Values estimated by a neural network for known or invented materials (not calculations).

bilayer NiSeO3; ML-r2SCAN+rVV10 (remark: this method failed a lab check); W_sep 0.344 J m⁻²
stack of two OsS2 monolayers; ML-r2SCAN+rVV10 (remark: this method failed a lab check); W_sep 0.448 J m⁻²
stack of two IrO3Cl monolayers; ML-r2SCAN+rVV10 (remark: this method failed a lab check); W_sep 0.316 J m⁻²
bilayer SnPS3; ML-r2SCAN+rVV10 (remark: this method failed a lab check); W_sep 0.241 J m⁻²